Formula & Space group & Theory & Result \\
\hline
Mg3Be8Al6Si2N16 & C2/m & ML-r2SCAN & shear modulus of elasticity 148 GPa \\
Ir$_6$Al$_5$B$_2$ & P$\bar{6}$2m, #189 & ML-r2SCAN & direction-averaged coefficient of linear thermal expansion (CLTE) at 300 K 7.3 ppm/K \\